# Surrogate-model predictions for known or invented materials

Within ML-r2SCAN+rVV10, amorphous Hf77Ta18Y5 oxide (remark: a learned potential made the glass) is found to have an E of 140 GPa.
Within ML-r2SCAN+rVV10, amorphous Zn59Sb41 oxide (remark: a learned potential made the glass) is found to have an E of 93 GPa.
Within ML-r2SCAN+rVV10, amorphous Te51N35Si14 oxynitride with 11% N (remark: a learned potential made the glass) is found to have an E of 45.8 GPa.
glassy Si4C (ρ = 2.389 g/cm³) was studied in ML-r2SCAN+rVV10 (remark: a learned potential made the glass), where its E equals 140 GPa.
amorphous Ti66Hf18La16 oxide was studied in ML-r2SCAN+rVV10 (remark: a learned potential made the glass), where its E equals 119 GPa.
Within ML-r2SCAN+rVV10, glassy Si0.682C0.318:H (34 at.% H, ρ = 1.573 g/cm³) (remark: a learned potential made the glass) is found to have an E of 44.3 GPa.
glassy Ni–C–N–H (47 at.% Ni, 27 at.% C, 18 at.% N and 8 at.% H, ρ = 2.388 g/cm³) was studied in ML-r2SCAN+rVV10 (remark: a learned potential made the glass), where its E equals 170 GPa.
Within ML-r2SCAN+rVV10, amorphous Sb25Si7S59Te9 (remark: a learned potential made the glass) is found to have an E of 17.7 GPa.